Machine-learning estimates, not calculations

With estimated r2SCAN+rVV10, we obtain for a monoclinic Lu<sub>2</sub>Si<sub>2</sub>O<sub>7</sub>(110)/cubic CdO(100) junction a work per unit area to separate the interface into two free surfaces of 1.22 J m⁻².
With estimated r2SCAN+rVV10, we obtain for Fm-3m Cu(100) on Fm-3m Fe3Al(111) a work per unit area to separate the interface into two free surfaces of 3.07 J m⁻².
Calculations on Ni(111) on PtSi(210) (MnP structure) with estimated r2SCAN+rVV10 (remark: this method has passed no lab check, and failed one on pairs that react) yield a reversible work per unit area to separate the interface into two free surfaces of 3.04 J m⁻².
With estimated r2SCAN+rVV10, we obtain for a tetragonal Ir<sub>3</sub>Si(001)/cubic Sc<sub>4</sub>C<sub>3</sub>(100) junction (remark: this method failed a lab check: work of separation) a work per unit area to separate the interface into two free surfaces of 3.9 J m⁻².
Calculations on a cubic NiAl(110)/tetragonal Ti<sub>4</sub>O<sub>5</sub>(100) junction with estimated r2SCAN+rVV10 yield a work per unit area to separate the interface into two free surfaces of 2.37 J m⁻².
Calculations on a tetragonal Zr<sub>2</sub>Si(001)/tetragonal NbTe<sub>4</sub>(100) junction with estimated r2SCAN+rVV10 yield a work per unit area to separate the interface into two free surfaces of 2.89 J m⁻².
Calculations on P63/mmc Pm(0001) on R-3 CrI3(0001) with estimated r2SCAN+rVV10 (remark: this method failed a lab check: work of separation) yield a work per unit area to separate the interface into two free surfaces of 1.46 J m⁻².
With estimated r2SCAN+rVV10, we obtain for a cubic PrMg<sub>2</sub>(110)/rhombohedral RbSmO<sub>2</sub>(0001) junction (remark: this method failed a lab check: work of separation) a work per unit area to separate the interface into two free surfaces of 0.25 J m⁻².
Calculations on a Ru(0001)/fluorite-type NiSi<sub>2</sub>(111) stack with estimated r2SCAN+rVV10 (remark: this method has passed no lab check, and failed one on pairs that react) yield a reversible work per unit area to separate the interface into two free surfaces of 4.4 J m⁻².
Calculations on I4/mmm Pt2Si(101) on P4/nmm InBi(001) with estimated r2SCAN+rVV10 yield a work per unit area to separate the interface into two free surfaces of 1.27 J m⁻².
With estimated r2SCAN+rVV10, we obtain for an orthorhombic IrSi(011)/hexagonal Nb<sub>3</sub>S<sub>4</sub>(11-20) junction a work per unit area to separate the interface into two free surfaces of 1.33 J m⁻².
Calculations on Ba(110) on HfSi(111) (FeB structure) with estimated r2SCAN+rVV10 (remark: this method has passed no lab check, and failed one on pairs that react) yield a reversible work per unit area to separate the interface into two free surfaces of 1.59 J m⁻².